Machine-learning estimates, not calculations

- LaAlO3 [R-3c], Fe migration by the interstitial mechanism, rhombohedral, charge +3: estimated r2SCAN migration barrier 2.14 eV
- diamond-cubic C, v_C-mediated Ga_C diffusion, singly positive: ML-estimated r2SCAN migration barrier 9.41 eV
- α-quartz SiO2, Zr diffusing interstitially, net charge 0: surrogate r2SCAN migration barrier 0.79 eV
- corundum Al2O3, Cr diffusing interstitially, singly positive: estimated r2SCAN migration barrier 2.93 eV
- GaN, Zr diffusing interstitially, net charge 0: ML-r2SCAN migration barrier 1.71 eV
- Ge [Fd-3m], Ta migration by the interstitial mechanism, diamond-cubic, charge +2: surrogate r2SCAN migration barrier 1.57 eV
- polar orthorhombic HfO2, Ti diffusing interstitially, singly positive: ML-predicted r2SCAN migration barrier 2.74 eV
- ZnSe, Zr diffusing interstitially, net charge +4: ML-predicted HSE06 migration barrier 1.85 eV
- tetragonal SnO, Mo diffusing interstitially, net charge +4: ML-r2SCAN migration barrier 1.23 eV
- bixbyite Sc2O3, Zr diffusing interstitially, doubly positive: ML-estimated HSE06 migration barrier 2.23 eV
- garnet Al5Y3O12, Be diffusing interstitially, doubly positive: ML-r2SCAN migration barrier 0.89 eV
- GaSb, v_Ga-mediated P_Ga diffusion, singly negative: surrogate r2SCAN migration barrier 1.87 eV
- ZnTe, v_Zn-mediated C_Zn diffusion, net charge 0: ML-predicted r2SCAN migration barrier 2 eV
- Si, Ge diffusing interstitially, doubly negative: ML-r2SCAN migration barrier 0.73 eV
- zircon-type ZrSiO4, S diffusing interstitially, doubly positive: estimated r2SCAN migration barrier 1.36 eV
- α-quartz GeO2, Te diffusing interstitially, doubly positive: surrogate r2SCAN migration barrier 0.96 eV